Estimates for ideal, clean interfaces

compound	method	remark	result
tetragonal CoPt(001)/orthorhombic TaNi3(010) interface	surrogate r2SCAN+rVV10	-	ideal work of separation (W_sep) 4.65 J/m2
cubic Pt(111)/cubic GaN(111)B interface	surrogate r2SCAN+rVV10	this method failed a lab check: work of separation	ideal work of separation (W_sep) 2.53 J/m2
hexagonal Ti2GaN(0001)/tetragonal Ni3P(110) interface	surrogate r2SCAN+rVV10	-	ideal work of separation (W_sep) 4.67 J/m2
AgMg(110)/Zr-terminated ZrB2(0001)	surrogate r2SCAN+rVV10	this method has passed no lab check, and failed one on pairs that react	separation work 2.75 J/m2
hexagonal Zr5Si3(10-10)/cubic HgPo(110) interface	surrogate r2SCAN+rVV10	-	ideal work of separation (W_sep) 2.62 J/m2
cubic RuAl(111)/cubic Nb3Pt(100) interface	surrogate r2SCAN+rVV10	-	ideal work of separation (W_sep) 5.48 J/m2
I-42d CuInSe2(101) on Ibam Ba2ZnBi2(011)	surrogate r2SCAN+rVV10	-	ideal work of separation (W_sep) 1.02 J/m2
cubic Ta(110)/cubic Mg2GeO4(110) interface	surrogate r2SCAN+rVV10	this method failed a lab check: work of separation	ideal work of separation (W_sep) 2.8 J/m2
tetragonal Nb5Se4(110)/trigonal MgBr2(0001) interface	surrogate r2SCAN+rVV10	this method failed a lab check: work of separation	ideal work of separation (W_sep) 0.19 J/m2
orthorhombic Sr3P4(010)/trigonal GeO2(10-10) interface	surrogate r2SCAN+rVV10	-	ideal work of separation (W_sep) 2.06 J/m2
P63/mmc Re(0001) on Fm-3m Cs2GeF6(111)	surrogate r2SCAN+rVV10	this method failed a lab check: work of separation	ideal work of separation (W_sep) 0.32 J/m2
orthorhombic RuP2(101)/tetragonal AgGaS2(101) interface	surrogate r2SCAN+rVV10	-	ideal work of separation (W_sep) 1.24 J/m2